Rough figures, taken from calculations and perturbed at random.

For reference, the approximate HSE06 with spin–orbit coupling conduction band lineup (MgS measured from Zn0.8125Cd0.0625Mg0.125S0.0625Se0.9375) for the Zn0.8125Cd0.0625Mg0.125S0.0625Se0.9375/MgS heterojunction grown on MgS(001) is about 0.77 eV.
Result for Si0.75Ge0.25/Si0.9375Ge0.0625 on Si0.9375Ge0.0625(001), approximate HSE06 with spin–orbit coupling level, conduction band lineup (Si0.9375Ge0.0625 measured from Si0.75Ge0.25): -0.2 eV.
Going by approximate HSE06 with spin–orbit coupling, the conduction band lineup (In0.5Al0.125Ga0.375Sb measured from InAs) for the InAs/In0.5Al0.125Ga0.375Sb heterojunction grown on In0.25Ga0.75Sb(001) should be about 0.8 eV.
The conduction band lineup (MgSe0.75Te0.25 measured from Hg0.5625Cd0.4375S0.25Se0.75) that approximate HSE06 with spin–orbit coupling assigns to the Hg0.5625Cd0.4375S0.25Se0.75/MgSe0.75Te0.25 heterojunction grown on ZnTe(001) is 2.04 eV.
With exchange and correlation described by approximate HSE06 with spin–orbit coupling, the conduction band lineup (Zn0.875Cd0.125S0.1875Se0.8125 measured from ZnSe) for the ZnSe/Zn0.875Cd0.125S0.1875Se0.8125 heterojunction grown on ZnSe(001) is -0.14 eV.
Note on the In0.25Al0.3125Ga0.4375P/In0.4375Al0.5625P heterojunction grown on GaAs(001): conduction band lineup (In0.4375Al0.5625P measured from In0.25Al0.3125Ga0.4375P) with approximate HSE06 with spin–orbit coupling is about -0.1 eV.
Here the conduction band lineup (Hg0.1875Zn0.5Mg0.3125S measured from Hg0.375Zn0.625S0.875Se0.125) for the Hg0.375Zn0.625S0.875Se0.125/Hg0.1875Zn0.5Mg0.3125S heterojunction grown on GaAs(001) is given by approximate HSE06 with spin–orbit coupling as 0.3 eV.
Entry for the LaGa0.25Sc0.75O3/Ba0.5Ca0.5SnO3 heterojunction grown on GdScO3(001) (remark: this method failed a lab check: barrier for electrons): approximate dielectric-dependent hybrid with spin–orbit coupling conduction band lineup (Ba0.5Ca0.5SnO3 measured from LaGa0.25Sc0.75O3) = -2.8 eV.
Evaluating the conduction band lineup (In0.0625Al0.625Ga0.3125As measured from AlAs) for the AlAs/In0.0625Al0.625Ga0.3125As heterojunction grown on GaAs(110) with approximate HSE06 with spin–orbit coupling gives about 0.24 eV.
The predicted conduction band lineup (β-AlIn0.25Ga0.75O3 measured from β-AlGaO3) for β-AlGaO3/β-AlIn0.25Ga0.75O3 on β-Ga2O3(001), using approximate dielectric-dependent hybrid with spin–orbit coupling, is about -0.4 eV.
With exchange and correlation described by approximate HSE06 with spin–orbit coupling, the conduction band lineup (Al0.9375Ga0.0625Sb measured from In0.875Ga0.125As0.4375Sb0.5625) for the In0.875Ga0.125As0.4375Sb0.5625/Al0.9375Ga0.0625Sb heterojunction grown on InAs0.5Sb0.5(001) (remark: a layer has next to no gap) is 1.22 eV.
System: the GaAs0.4375P0.5625/In0.125Al0.875As0.125P0.875 heterojunction grown on GaAs0.4375P0.5625(001); functional: approximate HSE06 with spin–orbit coupling; conduction band lineup (In0.125Al0.875As0.125P0.875 measured from GaAs0.4375P0.5625): about -0.4 eV.
With the approximate HSE06 with spin–orbit coupling functional, the conduction band lineup (In0.125Ga0.875As0.625P0.375 measured from GaAs0.9375P0.0625) for the GaAs0.9375P0.0625/In0.125Ga0.875As0.625P0.375 heterojunction grown on GaAs(001) works out to 0.14 eV.
As for Al0.625Ga0.375P/Al0.125Ga0.875P on GaP(110), the conduction band lineup (Al0.125Ga0.875P measured from Al0.625Ga0.375P) with approximate HSE06 with spin–orbit coupling comes out at 0.14 eV.
The approximate HSE06 with spin–orbit coupling value of the conduction band lineup (Al0.125Ga0.875As0.1875Sb0.8125 measured from Al0.375Ga0.625Sb) for the Al0.375Ga0.625Sb/Al0.125Ga0.875As0.1875Sb0.8125 heterojunction grown on InAs(001) is -0.8 eV.
Estimated conduction band lineup (YSc0.25In0.75O3 measured from Y0.5Bi0.5Al0.75Sc0.25O3) for the Y0.5Bi0.5Al0.75Sc0.25O3/YSc0.25In0.75O3 heterojunction grown on SrTiO3(001) (remark: this method failed a lab check: barrier for electrons) (approximate dielectric-dependent hybrid with spin–orbit coupling): 0.75 eV.
